# A fitted model's guesses for possibly hypothetical materials (not simulated directly)

Crystal; Functional; Interface energy E_int [J/m²]
Au/AlP(110) Schottky junction; ML-r2SCAN; 0.66
HfN/CdS(0001̄) Schottky junction; ML-r2SCAN; 0.16
Yb₃Ge₅/Cd₂SeTe(110) Schottky junction; ML-r2SCAN; -0.15
ZrRuSi/Si(111) Schottky junction; ML-r2SCAN; 0.88
ScPt₃/ZnS(110) Schottky junction; ML-r2SCAN; 0.72
BeAu/BAs(110) Schottky junction; ML-r2SCAN; 1.17
Rh3Se8 on BeTe(110); ML-r2SCAN; 0.65
TiOs/AlP(001) Schottky junction; ML-r2SCAN; 1.38
Pt3Sn on Ge(001); ML-r2SCAN; -0.21
TaTe₂/AlN(0001̄) Schottky junction; ML-r2SCAN; 1.92
Ti₄P₃/Si(110) Schottky junction; ML-r2SCAN; 1.14
Zr₃Ir/AlAs(110) Schottky junction; ML-r2SCAN; 0.05
Sr₅Si₃/InGaAs₂(001) Schottky junction; ML-r2SCAN; -1.06
ScNi/AlGaAs₂(110) Schottky junction; ML-r2SCAN; -0.44
IrGa/GaP(100) Schottky junction; ML-r2SCAN; 0.77
TiSb₂/β-Ga₂O₃(2̄01) Schottky junction; ML-r2SCAN; -1.71
IrGa/GaSb(100) Schottky junction; ML-r2SCAN; 0.57
CaSi/AlN(0001) Schottky junction; ML-r2SCAN; 1.66
TiPt₃/Ga₂AsP(110) Schottky junction; ML-r2SCAN; 0.69
α-FeSi₂/In₂AsP(001) Schottky junction; ML-r2SCAN; 1.75
CoAl/CdS(0001̄) Schottky junction; ML-r2SCAN; 0.78
Au₂Pb/Cd₂SeTe(001) Schottky junction; ML-r2SCAN; 0.30
VRh₃/4H-SiC(0001) Schottky junction; ML-r2SCAN; 0.49
LaCu2 on ZnO(000-1); ML-r2SCAN; -3.66
VP₄/AlGaN₂(0001) Schottky junction; ML-r2SCAN; 1.62
IrSn₂/InAlP₂(001) Schottky junction; ML-r2SCAN; 0.93
ScPd₃/BeTe(110) Schottky junction; ML-r2SCAN; 0.37
Sc/GaSb(110) Schottky junction; ML-r2SCAN; -2.04
La2Ni3 on 3C-SiC(001); ML-r2SCAN; 1.00
YIn3 on AlAs(110); ML-r2SCAN; 0.45
Nb₂AlC/N-terminated diamond(100) Schottky junction; ML-r2SCAN; 1.29
RuGa/β-Ga₂O₃(001) Schottky junction; ML-r2SCAN; 1.42